# Neural-network predictions for materials that may not exist

With ML-r²SCAN+rVV10 shifted to the HSE06 gap, we obtain for Ge$_{27}$H$_{33}$N$_{3}$O$_{5}$ in P1 a real refractive index (589 nm) of 2.39.
With ML-HSE06, we obtain for Ca$_{2}$NiBr$_{6}$ in I4/mmm a predicted band gap in the presence of spin-orbit coupling of 3.03 eV.
Calculations on K3U4O12 in R-3m with ML-r²SCAN+U yield a valence-band separation E$_{v1}$ − E$_{v2}$ within the VBM spin channel of 0.042 eV.
With ML-r²SCAN+rVV10, we obtain for CrSrSb in P4/nmm a highest magnetic moment on any atom of 3.9 μ_B.